Neural-network predictions for known or invented materials (not first-principles results):

We ran ML-r²SCAN+rVV10 on monoclinic MgSbS3 (C2/m, monoclinic) and found that its bulk modulus K is 39.4 GPa.
When monoclinic Tl4ThTe4 (C2/m, monoclinic) is calculated with ML-r²SCAN+rVV10, the bulk modulus K is 22.6 GPa.
When rhombohedral SrCaSe2 (R-3m, rhombohedral) is calculated with ML-r2SCAN, the bulk modulus K is 48.0 GPa.
When trigonal Pa2InB2 (P-3m1, trigonal) is calculated with ML-r2SCAN, the bulk modulus K is 105 GPa.